Machine-learning estimates, not calculations

ML-estimated HSE06 run on wurtzite ZnO in P63mc, vacancy on the oxygen site beside substitutional niobium on the zinc sublattice finished: binding energy (positive if they attract) (between neutral defects) = 0.16 eV